Rough figures, taken from calculations and perturbed at random.

The value we adopt for the approximate HSE06 metastable (-/0) defect level above the top of the valence band of H_i in m-hafnium oxide is about 2.44 eV.
As for diffusion of Ni-site Mg via Ni vacancies in nickel (Ni), the diffusion activation energy Q with approximate r2SCAN comes out at 2.45 eV.
The approximate r2SCAN value of the ΔEc (InAs relative to GaSb) for the InAs/GaSb(001) interface is -0.80 eV.
Turning to a MgSiAs2(101)/As2S3(010) junction, the approximate r2SCAN+rVV10 with HSE06 band edges ΔEv (MgSiAs2 relative to As2S3) amounts to about 0.59 eV.
Result for S substituting for Si in the amorphous Ti0.50(Si,Ge)0.50 contact film on Si0.5Ge0.5 (site 7 with 7 Ti, 2 Ge and 1 Si neighbors, wide sample 3), approximate r2SCAN (VASP, relaxed) level, ΦBn shift: 0.0 eV.
If approximate r2SCAN+rVV10 with HSE06 band edges is used for monoclinic Al2O3(100) covered by ThN(100) (remark: this method failed a lab check: a barrier's change between two metals on one substrate), the resulting barrier height ΦBp is 6.1 eV.
System: a BeO(10-10)/PaOBr3(001) junction; functional: approximate r2SCAN+rVV10 with HSE06 band edges; ΔEv (BeO relative to PaOBr3): about -0.51 eV.
